Neural-network predictions for materials that may not exist (not simulated directly)

Q: What does ML-DFT (r2SCAN) give for BaZrSi3O9 (barium zirconium trisilicate) in Cm, No. 8?
A: The electron effective mass m* is 1.95 m0.

Q: What does ML-PBEsol + SOC give for YMnSiPtAu3 in P-43m, No. 215?
A: The intrinsic resistivity at 300 K is 50 μΩ-cm.

Q: What does ML-hybrid DFT (HSE06) give for F substituting for Te in NbAu3Te4 in P-43m, No. 215 (remark: further charges may be stable)?
A: The donor level (+/0) above E_v is 0.91 eV.

Task: estimate the ML-r2SCAN+rVV10 result for Ac9Li2NaSe12(01-1) in P1, No. 1.
Answer: WF 2.45 eV

Task: estimate the ML-DFT (r2SCAN) result for Mg2CuLiTe3 in Cmcm, No. 63.
Answer: E_f -0.81 eV/atom

Q: What does ML-DFT (r2SCAN) give for V5O12F in P1, No. 1?
A: The effective mass of a hole (m*_h) is 4.4 m0.

Q: What does ML-r2SCAN+rVV10 give for amorphous As80Zr20 oxynitride with 62% N (remark: a learned potential made the glass)?
A: The modulus of elasticity is 89 GPa.

Task: estimate the ML-DFT (r2SCAN) result for a neutral In vacancy in Cu3InS4 in Pmn21 (In-rich).
Answer: energy of formation 3.77 eV